ML estimates for possibly hypothetical materials (not calculations).

Calculations on triclinic CdMg3Li4H12 [P-1] with ML-DFT-r2SCAN yield a modulus of rigidity of 31 GPa.
Calculations on the SiGe (31.25% Ge)/In0.3125Al0.25Ga0.4375As0.8125Sb0.1875 heterojunction, coherently strained to (001)-oriented Si0.25Ge0.75 with ML-HSE06 + spin-orbit coupling (remark: this method failed a lab check) yield a VBM of Si0.6875Ge0.3125 relative to In0.3125Al0.25Ga0.4375As0.8125Sb0.1875 of -0.3 eV.
Calculations on orthorhombic Sn2Al2SrBa2 [Immm] with ML-DFT-r2SCAN yield a room-temperature resistivity of 82 micro-ohm cm.
With ML-DFT-r2SCAN, we obtain for an amorphous SiO2–HfO2 dielectric stack incorporating a layer of Ba–Sc–O with cation fractions of 50% Ba and 50% Sc (remark: a learned potential made the glass; this method failed a lab check; the HfO2 is largely crystalline) a ΔV_th of -0.87 V.